crystal, symmetry, method, reflectance (650 nm) [%]
Tb₆Ge₂TeSe₃, C2/m, ML-r2SCAN+rVV10, 33.9
Sr6Rh2Au, C2/m, ML-r2SCAN, 51.5
Mg₅AlTe₂Pd₂O₇, P4/mmm, ML-r2SCAN, 23.4
LaYGa₂, Amm2, ML-r2SCAN, 48.8
Mg2CrVSr4, P2/m, ML-r2SCAN, 57.2
ScZr₄N₅, R3̄m, ML-r2SCAN, 93.0
Sr₂MgZn₄In₃, P4̄m2, ML-r2SCAN, 56.2
Ta5Mo, Cmmm, ML-r2SCAN, 50.9
Ca3Cu7Si4, C2/m, ML-r2SCAN, 52.9
Pm₄HgSe₃, I4/mmm, ML-r2SCAN, 43.8
Na₄LuTa₃O₁₂, I4/m, ML-r2SCAN, 9.5
Sc₃Ag₂Al₄, C2/m, ML-r2SCAN, 54.0
BaHfPd₂Ga₂, P6₃mc, ML-r2SCAN, 47.6
Ba₂Au₄AlSi₃, P4̄m2, ML-r2SCAN, 52.1
La₈SiAs₃Se₄, R3̄m, ML-r2SCAN+rVV10, 23.2
Mg2Rh4Zn3, C2/m, ML-r2SCAN, 60.8